Rough figures, taken from calculations and perturbed at random

With approximate HSE06, we obtain for an O_C substitution paired with a P_Si substitution in 4H-SiC a (+2/+1) level measured from the valence band maximum of 0.53 eV.

With approximate HSE06, we obtain for a single C atom replacing O paired with substitutional F on the O site at nearest-neighbour distance in HfZrO4 (Pc) (an ordered alloy) a binding energy of the neutral pair of 2.28 eV.

With approximate HSE06, we obtain for a nearest-neighbor pair of substitutional Zr on the Al sublattice and a Zr atom occupying an Al site in α-Al2O3 (R-3c) a binding energy (positive if they attract) (Zr_Al(+1) + Zr_Al(+1) → Zr_Al–Zr_Al(+2)) of -0.34 eV.

Calculations on S on O's site next to Ta on Hf's site in monoclinic HfO2 with approximate HSE06 (remark: a level of S_O–Ta_Hf may be missing) yield a binding energy (attraction positive) for S_O(0) + Ta_Hf(-1) → S_O–Ta_Hf(-1) of 0.83 eV.

With approximate HSE06, we obtain for a complex of Au on the Si sublattice and the C interstitial at nearest-neighbour separation in c-Si (remark: Au_Si–C_i(-1) can rearrange into a lower defect; Au_Si–C_i can rearrange into a lower defect) a 0/-1 transition level relative to the CBM (downward) of 0.85 eV.

With approximate HSE06, we obtain for Be occupying one Ga site in the first coordination shell of a single Li atom replacing Ga in β-Ga2O3 (remark: the host may rearrange around Be_Ga–Li_Ga(+2)) a binding energy for Be_Ga(+1) + Li_Ga(+1) → Be_Ga–Li_Ga(+2) of 0.82 eV.

With approximate r2SCAN meta-GGA, we obtain for interstitial vanadium diffusion in gallium phosphide (doubly positive, unpaired electrons: 3) an energy barrier for three-dimensional migration of 1.71 eV.

With approximate HSE06, we obtain for a V_Mo vacancy beside Ti on the Mo site in bulk 2H-MoS2 a 0/-1 charge-state transition energy above the VBM of 0.21 eV.